Predictions of a model fitted to DFT for materials that may not exist:

Crystal	Space group	System	Functional	Result
ZnAl4As12SeS3	#146	-	ML-r²SCAN	isotopically pure average lattice thermal conductivity at 300 K (r2SCAN, BTE) 6.4 W m-1 K-1
CsAs4O6Br	#191	at 300 kelvin	ML-r²SCAN	κ_lat without phonon-isotope scattering 3.9 W m-1 K-1